Surrogate-model predictions

We ran surrogate r²SCAN+rVV10 on fcc Pb(100)/TiO2(101) [I4_1/amd] (remark: this method failed a lab check: work of separation) and found that its interface separation energy is 0.4 J/m^2.
We ran surrogate r²SCAN+rVV10 on cubic ErSb(100)/β′-NbRu(110) and found that its interface separation energy is 2.6 J/m^2.
We ran surrogate r²SCAN+rVV10 on hexagonal YB2(10-11)/L12 Ni3Si(100) and found that its interface separation energy is 4.2 J/m^2.
When hexagonal Zr(10-11)/hexagonal C(0001) is calculated with surrogate r²SCAN+rVV10, the interface separation energy is 1.5 J/m^2.
We ran surrogate r²SCAN+rVV10 on SiO2(101) [P4_12_12]/hexagonal perovskite Ba5Nb4O15(0001) and found that its interface separation energy is 1 J/m^2.
We ran surrogate r²SCAN+rVV10 on P3112 V6C5(0001) on Pm-3m TmTl(111) and found that its interface separation energy is 3.3 J/m^2.
When TiN(001) on B-ended AlB2(0001) (aluminium diboride structure) is calculated with surrogate r²SCAN+rVV10 (remark: this method has passed no lab check, and failed one on pairs that react), the work of interfacial separation per unit area is 2.3 J/m^2.
We ran surrogate r²SCAN+rVV10 on cubic GeTe(100)/hexagonal WSe2(0001) and found that its interface separation energy is 0.3 J/m^2.